Machine-learning estimates, not calculations

At the ML-r2SCAN+rVV10 level, Fm-3m ScSe(100) on I4/mcm Zr2Ni(110) shows an ideal work of separation (W_sep) of 1.88 J/m2.

At the ML-r2SCAN+rVV10 level, the Ba3SnO(100)/Ge(100) interface (remark: this method failed a lab check: work of separation) shows an ideal work of separation (W_sep) of 1.66 J/m2.

At the ML-r2SCAN+rVV10 level, the K3OI(110)/Gd2O3(110) interface shows an ideal work of separation (W_sep) of 1.47 J/m2.

At the ML-r2SCAN+rVV10 level, the MoSi2(001)/Zn(0001) interface shows an ideal work of separation (W_sep) of 1.81 J/m2.

At the ML-r2SCAN+rVV10 level, the Cu(110)/ZrTe3(001) interface shows an ideal work of separation (W_sep) of 1.32 J/m2.

According to ML-r2SCAN+rVV10, P4/mmm FePt(001) on Amm2 BaTiO3(100) (remark: this method failed a lab check: work of separation) has an ideal work of separation (W_sep) of 3.35 J/m2.

At the ML-r2SCAN+rVV10 level, Fm-3m LaSe(100) on Pmmn Cu3Al(021) shows an ideal work of separation (W_sep) of 1.89 J/m2.

According to ML-r2SCAN+rVV10, the fcc Co(110)/Lu2Sn2O7(110) interface (remark: this method failed a lab check: work of separation) has an ideal work of separation (W_sep) of 1.39 J/m2.

At the ML-r2SCAN+rVV10 level, the Nb5Se4(100)/NbTe4(100) interface shows an ideal work of separation (W_sep) of 0.44 J/m2.

According to ML-r2SCAN+rVV10, the TmMg(110)/Hf2S(10-10) interface has an ideal work of separation (W_sep) of 2.08 J/m2.

According to ML-r2SCAN+rVV10, the Ag2O(110)/RuSb2(010) interface has an ideal work of separation (W_sep) of 1.45 J/m2.

At the ML-r2SCAN+rVV10 level, the CoGa3(001)/Mg(10-11) interface shows an ideal work of separation (W_sep) of 2.34 J/m2.

At the ML-r2SCAN+rVV10 level, the Cr(110)/NbSi2(11−21) (C40 type) interface (remark: this method has passed no lab check, and failed one on pairs that react) shows a separation work of 4.02 J/m2.

At the ML-r2SCAN+rVV10 level, the Cu(110)/SmRh(110) interface shows an ideal work of separation (W_sep) of 3.08 J/m2.

At the ML-r2SCAN+rVV10 level, the HfTe5(021)/WB2(0001) interface shows an ideal work of separation (W_sep) of 2.31 J/m2.

At the ML-r2SCAN+rVV10 level, the AgInS2(101)/ScPO4(100) interface shows an ideal work of separation (W_sep) of 0.39 J/m2.